Estimated by a model fitted to DFT

formula  space group  system  method  association energy for Cu_Hf[+1] + Si_Hf[+1] → (Cu_Hf–Si_Hf)[+2] (> 0 is attractive) [eV]
polar orthorhombic HfO2  Pca21, orthorhombic  Si–Cu defect pair (SiHf–CuHf)  ML-predicted HSE06  0.73